Neural-network predictions for known or invented materials:

- amorphous Ta67Mg23Sn10 oxide: ML-r²SCAN (remark: a learned potential made the glass) static k value 17
- amorphous Hf<sub>0.52</sub>Sn<sub>0.3</sub>Ti<sub>0.18</sub>O<sub>2</sub>: ML-r²SCAN (remark: a learned potential made the glass) static k value 18
- amorphous SiMgO<sub>x</sub>N<sub>y</sub> (Si:Mg = 90:10, O:N = 76:24): ML-r²SCAN (remark: a learned potential made the glass) static k value 5.5
- amorphous Si51Se49 oxide: ML-r²SCAN (remark: a learned potential made the glass) static k value 5.8
- amorphous Ta52W34Zn14 oxide: ML-r²SCAN (remark: a learned potential made the glass) static k value 15
- amorphous Al<sub>0.8</sub>P<sub>0.2</sub>O<sub>1.7</sub>: ML-r²SCAN (remark: a learned potential made the glass) static k value 7.0
- amorphous Si<sub>0.43</sub>Hf<sub>0.43</sub>Zr<sub>0.14</sub>O<sub>2</sub>: ML-r²SCAN (remark: a learned potential made the glass) static k value 11
- amorphous SiMgO<sub>x</sub>N<sub>y</sub> (Si:Mg = 81:19, O:N = 50:50): ML-r²SCAN (remark: a learned potential made the glass) static k value 8
- amorphous Si<sub>0.78</sub>Ge<sub>0.13</sub>B<sub>0.09</sub>O<sub>1.955</sub>: ML-r²SCAN (remark: a learned potential made the glass) static k value 3.9
- amorphous YWLuCaO<sub>x</sub>N<sub>y</sub> (Y:W:Lu:Ca = 35:33:17:15, O:N = 41:59): ML-r²SCAN (remark: a learned potential made the glass) static k value 18
- amorphous Si<sub>0.42</sub>Hf<sub>0.31</sub>Al<sub>0.27</sub>O<sub>1.865</sub>: ML-r²SCAN (remark: a learned potential made the glass) static k value 8
- amorphous Hf<sub>0.43</sub>Ta<sub>0.41</sub>Ti<sub>0.16</sub>O<sub>2.205</sub>: ML-r²SCAN (remark: a learned potential made the glass) static k value 20
- amorphous Ta<sub>0.76</sub>Ba<sub>0.24</sub>O<sub>2.14</sub>: ML-r²SCAN (remark: a learned potential made the glass) static k value 17
- amorphous Si<sub>0.83</sub>Mg<sub>0.17</sub>O<sub>1.83</sub>: ML-r²SCAN (remark: a learned potential made the glass) static k value 4.7
- amorphous Y<sub>0.44</sub>Hf<sub>0.32</sub>Zr<sub>0.24</sub>O<sub>1.78</sub>: ML-r²SCAN (remark: a learned potential made the glass) static k value 20
- amorphous Sn<sub>0.53</sub>Zn<sub>0.27</sub>In<sub>0.2</sub>O<sub>1.63</sub>: ML-r²SCAN (remark: a learned potential made the glass) static k value 15
- amorphous Cu36Si34Nb16Al14 oxide: ML-r²SCAN (remark: a learned potential made the glass) static k value 9
- amorphous Zn<sub>0.43</sub>Sn<sub>0.33</sub>Mg<sub>0.24</sub>O<sub>1.33</sub>: ML-r²SCAN (remark: a learned potential made the glass) static k value 13
- amorphous Hf52Al29Y19 oxynitride with 47% N: ML-r²SCAN (remark: a learned potential made the glass) static k value 19
- amorphous Al<sub>0.62</sub>Sn<sub>0.3</sub>Hf<sub>0.08</sub>O<sub>1.69</sub>: ML-r²SCAN (remark: a learned potential made the glass) static k value 12
- amorphous Ga<sub>0.34</sub>Zn<sub>0.34</sub>Sn<sub>0.22</sub>In<sub>0.1</sub>O<sub>1.44</sub>: ML-r²SCAN (remark: a learned potential made the glass) static k value 14
- amorphous B<sub>0.59</sub>Mg<sub>0.25</sub>In<sub>0.16</sub>O<sub>1.375</sub>: ML-r²SCAN (remark: a learned potential made the glass) static k value 7.4
- amorphous B77Co23 oxide: ML-r²SCAN (remark: a learned potential made the glass) static k value 5.1
- amorphous Sn63Si16Ge15Zn6 oxide: ML-r²SCAN (remark: a learned potential made the glass) static k value 12
- SiO2/Ta2O5-doped In2O3 glass (13.1 mol% SiO2 and 10.3 mol% Ta2O5): ML-r²SCAN (remark: a learned potential made the glass) static k value 16
- amorphous Zr<sub>0.52</sub>Si<sub>0.38</sub>Ga<sub>0.1</sub>O<sub>1.95</sub>: ML-r²SCAN (remark: a learned potential made the glass) static k value 12
- amorphous Ge<sub>14</sub>Sb<sub>47</sub>Se<sub>35</sub>Te<sub>4</sub>: ML-r²SCAN (remark: a learned potential made the glass) static k value 31
- amorphous Si85Ni15 oxynitride with 12% N: ML-r²SCAN (remark: a learned potential made the glass) static k value 4.9
- amorphous Sn7S70Ti23: ML-r²SCAN (remark: a learned potential made the glass) static k value 16
- amorphous HfBaO<sub>x</sub>N<sub>y</sub> (Hf:Ba = 56:44, O:N = 65:35): ML-r²SCAN (remark: a learned potential made the glass) static k value 17
- amorphous SiZrLaO<sub>x</sub>N<sub>y</sub> (Si:Zr:La = 54:23:23, O:N = 65:35): ML-r²SCAN (remark: a learned potential made the glass) static k value 15
- amorphous HfTiO<sub>x</sub>N<sub>y</sub> (Hf:Ti = 82:18, O:N = 84:16): ML-r²SCAN (remark: a learned potential made the glass) static k value 23